Q: What does ML-r2SCAN+rVV10 give for LaBi3Se3S3 [R-3]?
A: The largest gap in the vibrational density of states (VDOS) is 4 cm-1.

Q: What does ML-DFT (r2SCAN) give for orthorhombic CsRb₂SnF₇ [Pccm]?
A: The largest gap in the vibrational density of states (VDOS) is 108 cm-1.

Q: What does ML-DFT (r2SCAN) give for trigonal BaPbV₂O₈ [P3̄]?
A: The largest gap in the vibrational density of states (VDOS) is 292 cm-1.

Q: What does ML-DFT (r2SCAN) give for triclinic Al₁₀Cr₃Cu₂AgSe₂₁ [P1̄]?
A: The largest gap in the vibrational density of states (VDOS) is 35 cm-1.

Task: estimate the ML-DFT (r2SCAN) result for tetragonal SnPb₂O₄ [P4₂/mbc].
Answer: largest gap in the vibrational density of states (VDOS) 22 cm-1

Q: What does ML-DFT (r2SCAN) give for trigonal AgRuSO₆ [P3̄1c]?
A: The largest gap in the vibrational density of states (VDOS) is 66 cm-1.

Task: estimate the ML-DFT (r2SCAN) result for orthorhombic Ga₂Sb [Cmcm].
Answer: largest gap in the vibrational density of states (VDOS) 0 cm-1

Q: What does ML-DFT (r2SCAN) give for hexagonal Hf₃Si₃Sn₃Pd₈ [P6̄2m]?
A: The largest gap in the vibrational density of states (VDOS) is 63 cm-1.

Task: estimate the ML-DFT (r2SCAN) result for hexagonal Nd₄CdOTe₆ [P6₃mc].
Answer: largest gap in the vibrational density of states (VDOS) 125 cm-1

Task: estimate the ML-DFT (r2SCAN) result for tetragonal Ti₂Bi [I4/mmm].
Answer: largest gap in the vibrational density of states (VDOS) 11 cm-1

Q: What does ML-DFT (r2SCAN) give for cubic Bi₃Al₅S₁₂ [Ia3̄d]?
A: The largest gap in the vibrational density of states (VDOS) is 23 cm-1.

Q: What does ML-r2SCAN+rVV10 give for LaTh2As3Te [P212121]?
A: The largest gap in the vibrational density of states (VDOS) is 6 cm-1.

Q: What does ML-DFT (r2SCAN) give for triclinic InMoAsO₆ [P1]?
A: The largest gap in the vibrational density of states (VDOS) is 32 cm-1.

Task: estimate the ML-DFT (r2SCAN) result for triclinic K₆LaAg₄HSeO₁₂ [P1̄].
Answer: largest gap in the vibrational density of states (VDOS) 1850 cm-1

Task: estimate the ML-r2SCAN+rVV10 result for rhombohedral NaLaTe₂ [R3̄m].
Answer: largest gap in the vibrational density of states (VDOS) 1 cm-1

Task: estimate the ML-DFT (r2SCAN) result for LaY7Se9S3 [P21/c].
Answer: largest gap in the vibrational density of states (VDOS) 10 cm-1

Task: estimate the ML-DFT (r2SCAN) result for monoclinic Mg₂TiCl₈ [C2/m].
Answer: largest gap in the vibrational density of states (VDOS) 7 cm-1

Q: What does ML-r2SCAN+rVV10 give for K23Bi9O24 [Cm]?
A: The largest gap in the vibrational density of states (VDOS) is 97 cm-1.

Q: What does ML-r2SCAN+U give for CrCu3Ga4O12 [Im-3]?
A: The largest gap in the vibrational density of states (VDOS) is 21 cm-1.

Task: estimate the ML-DFT (r2SCAN) result for monoclinic RaRh₂(P₂O₇)₂ [Pm].
Answer: largest gap in the vibrational density of states (VDOS) 152 cm-1

Q: What does ML-r2SCAN+rVV10 give for monoclinic TlPb₂Br₅ [P2₁/c]?
A: The largest gap in the vibrational density of states (VDOS) is 2 cm-1.

Task: estimate the ML-r2SCAN+U result for monoclinic CaSr₁₄NiO₁₆ [Cm].
Answer: largest gap in the vibrational density of states (VDOS) 14 cm-1

Q: What does ML-DFT (r2SCAN) give for orthorhombic Ba₃Cu₃Sn₂O₁₀ [Amm2]?
A: The largest gap in the vibrational density of states (VDOS) is 7 cm-1.

Task: estimate the ML-r2SCAN+rVV10 result for NaCa3SiS3 [I-43m].
Answer: largest gap in the vibrational density of states (VDOS) 44 cm-1